A fitted model's guesses:

When NaNdC4O8 (Cmcm) is calculated with ML-r2SCAN meta-GGA, the Debye temperature from the mean phonon frequency is 1133 K. When the niobium arsenide Nb6As7 (No. 187) is calculated with ML-r2SCAN meta-GGA, the hyperbolic bandwidth is 0.000 eV. When Cl3H2NO2S6 (No. 2) is calculated with ML-r²SCAN+SOC, the conduction-electron spin splitting is 0.0 meV. When the sodium protactinium phosphide NaPaP2 (No. 141) is calculated with ML-r²SCAN shifted to the HSE06 gap, the birefringence Δn at 589 nm is 1.06.